Task: estimate the ML-r²SCAN result for europium palladium silicide (EuPd2Si2) (I4/mmm, no. 139).
Answer: ħω_p,min 3.60 eV

Q: What does ML-r²SCAN give for Y3Os2Zn4 (C2/m)?
A: The ħω_p,min is 2.46 eV.

Q: What does ML-r²SCAN give for CeCoTl (P-62m)?
A: The ħω_p,min is 1.67 eV.

Q: What does ML-r²SCAN give for CaGd2SbS4 (P2/m, no. 10)?
A: The ħω_p,min is 1.44 eV.

Task: estimate the ML-r²SCAN result for Nb5Al10ZnCu2 (P-62m).
Answer: ħω_p,min 2.29 eV

Q: What does ML-r²SCAN give for Ti4Pt5Al (P4/mmm)?
A: The ħω_p,min is 3.66 eV.

Task: estimate the ML-r²SCAN result for iridium palladium nitride (IrPd6N) (P4/mmm, no. 123).
Answer: ħω_p,min 3.44 eV

Q: What does ML-r²SCAN give for the La-Ni-Cu compound La5Ni2Cu (I4/mcm, no. 140)?
A: The ħω_p,min is 2.26 eV.